The following values are all machine-learning estimates of the named functional's results, rather than calculations or measurements. Some random noise has been added.

We report the ML-predicted HSE06 hybrid DFT binding energy of the complex (neutral defects, positive means attraction) for a substitutional In dopant complexed with a substitutional Ti dopant in diamond cubic Si as about -0.1 eV.
What does ML-predicted HSE06 hybrid DFT give for the interstitial trapping energy of Ta at an interstitial site trapped by a vacancy decorated with one Mg on adjacent substitutional sites in germanium (Ge) (remark: all defects neutral)? 2.6 eV.
In ML-predicted HSE06 hybrid DFT, the binding energy (positive if they attract) (between neutral defects) associated with the Ag_{Si}–Br_{Si} pair in zinc-blende SiGe (an ordered alloy) is about 1.8 eV.
For Cu(001) deposited over N at a dose of 2.3e14 cm^-2 on Sb$_{2}$O$_{3}$(100) (remark: this method failed a lab check: a work of adhesion's change between two substrates), ML-predicted r2SCAN+rVV10 gives the interfacial work of separation as 0.7 J/m^2.
Within the ML-predicted HSE06 hybrid DFT approximation, the Eb for neutral pair from neutral constituents (energy cost of separating the pair) for the (Vac_O + Moᵢ) complex in wurtzite beryllium monoxide (P6₃mc) takes the value about 2.4 eV.
